Properties predicted by machine learning (not first-principles results).

Task: estimate the ML-r2SCAN result for Ru₃Sn₂S₂ [No. 166].
Answer: magnetization M 0.001 μB/atom